# Surrogate-model predictions for real and hypothetical materials

Compound, Symmetry, System, Functional, Remark, Result
tetragonal iridium diphosphide, "P43212, #96", Ir monovacancy, ML-HSE06, further charges may be stable, E(0/-1) - E_VBM 0.8 eV
a-(Hf0.94Te0.06)O2, -, -, ML-r2SCAN, a learned potential made the glass, static dielectric constant ε0 19
orthorhombic AgAl2Au13Cu8 (112), "Cmm2, #35", -, ML-r2SCAN, -, E_surf 1.1 J m⁻²
rhombohedral O24PbTi4V6, "R-3, #148", -, ML-r2SCAN, -, hole eff. mass 7 m_0
Fm-3m Pd(111) on P63mc CuI(0001)A, -, -, ML-r²SCAN+rVV10 with HSE06 band edges, this method failed a lab check, Ec − EF at the interface 1.9 eV
monoclinic Ba2K2S6U, "C2/m, #12", "S vacancy diffusion, ion charge: -2, path: the easiest", ML-r²SCAN+rVV10 on a learned potential's paths, -, diffusion barrier 0.9 eV
P63/mcm Nb5N6(0001)/C2/m bismuth diselenide (100) Schottky contact, -, -, ML-r²SCAN+rVV10 with HSE06 band edges, this method failed a lab check, Ec − EF at the interface 0.3 eV
MoRu6Ga5, Cmmm, -, ML-r2SCAN, -, bulk elastic modulus 240 GPa
hexagonal As2BiPd4Rh3Sr, "P63mc, #186", -, ML-r2SCAN, without LO-TO splitting, highest-frequency Γ mode without LO–TO splitting 267 1/cm
Ge2As2S7, Pba2, -, ML-HSE06, -, high-frequency dielectric constant 4.7
InP/AlAs0.375Sb0.625 on Ge(110), -, -, ML-HSE06 + SOC, this method failed a lab check, electron barrier from the first layer into the second layer 0.1 eV
orthorhombic AlCN18Ti3W15, "Cmmm, #65", "neutral C monovacancy, carbon chemical potential at its upper limit", ML-r2SCAN, -, formation energy 0.2 eV
trigonal O9Sr4V2, "P-3c1, #165", substitutional C impurity at the O site, ML-HSE06, further charges may be stable, E(0/-1) - E_VBM 2.7 eV
triclinic Ag16InSe6Te10Zr, "P1, #1", -, ML-r²SCAN+rVV10, -, E_f -0.2 eV atom⁻¹
amorphous lanthanum silicon hafnium zirconium oxide (La0.66Si0.18Hf0.11Zr0.05O1.67), -, -, ML-r²SCAN with HSE06's shift, a learned potential made the glass; this method failed a lab check, predicted Tauc-plot optical bandgap 5.4 eV
AgMgInSe3, P-4, "In on Se's site, in the growth that favours it most", ML-r²SCAN with HSE06 band edges, further charges may be stable, formation energy with the Fermi level at midgap 3.0 eV
F-43m LuNiSb(100)/C2/c zirconium molybdate (001) heterointerface, -, -, ML-r²SCAN+rVV10 with HSE06 band edges, -, hole barrier from the film into the substrate 4.1 eV
Ba2MnIr3, R-3m, (0001) surface, ML-r2SCAN, -, OOH adsorption energy using the regularized-restored SCAN (r²SCAN) functional 1.8 eV
scandium(0001) coating on alumina(100) (β-gallia type), -, -, ML-r²SCAN+rVV10 with HSE06 band edges, -, Ec − EF at the interface 1.5 eV
orthorhombic Cd2MgSe3, "Imm2, #44", substitutional P impurity at the Se site, "an ML model of the study of a defect (r²SCAN, against HSE06's band edges)", further charges may be stable, "defect formation energy E_f (EF at midgap, most favorable chemical potentials) 1.1 eV"
elemental rhodium, -, dilute Bi dopant, ML-r2SCAN, -, heat of solution with respect to the pure elemental solute 1.0 eV
trigonal Bi3Se2Zn (0001), "P-3m1, #164", -, ML-r²SCAN+rVV10, -, E_surf 0.2 J m⁻²
tetragonal Al4Au4In5, "I4/m, #87", -, ML-r2SCAN, -, ωp 5.6 eV
orthorhombic B4MnVW2, "Pmm2, #25", -, ML-r2SCAN, -, ωp 4.4 eV
tetragonal Au2GaInTe4, "I-42m, #121", "Au vacancy diffusion, ion charge: 1, path: the easiest", ML-HSE06 on a learned potential's paths, -, diffusion barrier 0.8 eV
Cu2HgInTe3Se, Cm, -, ML-r²SCAN+rVV10, without LO-TO splitting, highest-frequency Γ mode without LO–TO splitting 203 1/cm
monolayer MoSi2N4 on MoSi2(110), -, -, ML-r²SCAN+rVV10, -, unrelaxed work of separation W_sep 0.4 J m⁻²
La4Ir2Ag5, P2/m, -, ML-r2SCAN, -, ωp 3.0 eV
Pm-3m nickel monoaluminide (110)/P6/mmm niobium diboride (10-11), -, -, ML-r²SCAN+rVV10, this method failed a lab check, separation work 2.9 J m⁻²
rhombohedral AgCu3NbSe3, "R3m, #160", "Cu vacancy diffusion, ion charge: 1, path: the easiest", ML-r²SCAN on a learned potential's paths, -, diffusion barrier 0.6 eV
triclinic HRe3Se4, "P-1, #2", substitutional C impurity at the Se site, ML-HSE06, further charges may be stable, E(0/-1) - E_VBM 0.8 eV
monoclinic S9Sb3Y, "P21/m, #11", -, ML-r2SCAN, without LO-TO splitting, highest-frequency Γ mode without LO–TO splitting 411 1/cm